# Neural-network predictions for known or invented materials

ML-r²SCAN shifted to the HSE06 gap run on tetragonal Cs₂SrF₄ (space group I4/mmm) finished: direct absorption edge (α = 10 μm⁻¹) = 8.76 eV
ML-r²SCAN+rVV10 shifted to the HSE06 gap run on orthorhombic Ca₈WS₂N₂₂ (space group Fddd) finished: direct absorption edge (α = 10 μm⁻¹) = 3.27 eV
ML-r²SCAN shifted to the HSE06 gap run on orthorhombic ZnTcO₃ (space group Cmc2₁) finished: direct absorption edge (α = 10 μm⁻¹) = 3.13 eV
ML-r²SCAN+rVV10 shifted to the HSE06 gap run on Cs2TcCl6 (space group R-3) finished: direct absorption edge (α = 10 μm⁻¹) = 3.55 eV
ML-r²SCAN shifted to the HSE06 gap run on orthorhombic Co₃NbSe₂S₂ (space group Cmm2) finished: direct absorption edge (α = 10 μm⁻¹) = 2.02 eV
ML-r²SCAN+rVV10 shifted to the HSE06 gap run on NpBrClF (space group R3m) finished: direct absorption edge (α = 10 μm⁻¹) = 4.46 eV
ML-r²SCAN shifted to the HSE06 gap run on triclinic LaYSc₂MoWO₁₂ (space group P1̄) finished: direct absorption edge (α = 10 μm⁻¹) = 4.39 eV
ML-r²SCAN+rVV10 shifted to the HSE06 gap run on P2O3 (space group Pmn21) finished: direct absorption edge (α = 10 μm⁻¹) = 4.99 eV
ML-r²SCAN shifted to the HSE06 gap run on orthorhombic Y₂NiO₄ (space group Cmce) finished: direct absorption edge (α = 10 μm⁻¹) = 5.06 eV
ML-r²SCAN+rVV10 shifted to the HSE06 gap run on tetragonal Mn₂Ga₆SnBr₁₈ (space group P4/mbm) finished: direct absorption edge (α = 10 μm⁻¹) = 3.98 eV
ML-r²SCAN shifted to the HSE06 gap run on orthorhombic MgPtSe₂ (space group Pmna) finished: direct absorption edge (α = 10 μm⁻¹) = 2.45 eV
ML-r²SCAN shifted to the HSE06 gap run on rhombohedral YAg₃Br₆ (space group R3̄c) finished: direct absorption edge (α = 10 μm⁻¹) = 4.70 eV
ML-r²SCAN shifted to the HSE06 gap run on orthorhombic YErTiCuO₆ (space group Pmm2) finished: direct absorption edge (α = 10 μm⁻¹) = 3.87 eV
ML-r²SCAN shifted to the HSE06 gap run on CsZr2(PO4)3 (space group R-3c) finished: direct absorption edge (α = 10 μm⁻¹) = 6.74 eV
ML-r²SCAN+rVV10 shifted to the HSE06 gap run on orthorhombic Sr₂AgNaTe₅ (space group Cccm) finished: direct absorption edge (α = 10 μm⁻¹) = 1.36 eV
ML-r²SCAN+rVV10 shifted to the HSE06 gap run on monoclinic C₂H₆N₄NaO₄P (space group C2/c) finished: direct absorption edge (α = 10 μm⁻¹) = 7.10 eV
ML-r²SCAN shifted to the HSE06 gap run on monoclinic ScIrH₄ (space group C2/c) finished: direct absorption edge (α = 10 μm⁻¹) = 2.11 eV
ML-r²SCAN+rVV10 shifted to the HSE06 gap run on triclinic B₉H₈NiN₄O₃ (space group P1̄) finished: direct absorption edge (α = 10 μm⁻¹) = 4.65 eV
ML-r²SCAN shifted to the HSE06 gap run on triclinic PaTaAg₂PtO₈ (space group P1̄) finished: direct absorption edge (α = 10 μm⁻¹) = 3.58 eV
ML-r²SCAN+rVV10 shifted to the HSE06 gap run on TlTaBr3Cl3 (space group R3m) finished: direct absorption edge (α = 10 μm⁻¹) = 3.38 eV
ML-r²SCAN shifted to the HSE06 gap run on monoclinic BaScO(AsO₄) (space group C2/c) finished: direct absorption edge (α = 10 μm⁻¹) = 5.99 eV
ML-r²SCAN+U shifted to the HSE06 gap run on triclinic Ru₄(P₄O₁₃)(PO₄)(P₂O₇) (space group P1̄) finished: direct absorption edge (α = 10 μm⁻¹) = 1.61 eV
ML-r²SCAN shifted to the HSE06 gap run on orthorhombic Ca₃Ge₂O₇ (space group Cmc2₁) finished: direct absorption edge (α = 10 μm⁻¹) = 5.64 eV
ML-r²SCAN shifted to the HSE06 gap with spin–orbit coupling run on tetragonal Tl₅GaPbI₅BrCl₂ (space group P4/mbm) finished: direct absorption edge (α = 10 μm⁻¹) = 2.83 eV